Estimates, from a fitted model

For each compound: ML-estimated fundamental gap [eV]; ML-estimated atomic volume [Å³ per atom]
Sb2S0.48Se2.52 = 1.19 26.6
Tl0.8In0.6Sn0.4Se2 = 1.48 28.6
Rb2LiNdCl6 = 6.77 28.4
AlGaAg2S4 = 3.00 21.1
LaCoTeO = 0.81 20.1
TaIn3O7 (Fm-3m) = 3.59 12.13
BiSbPtS5 = 1.03 22.6
Ga0.36In0.64P = 1.78 23.5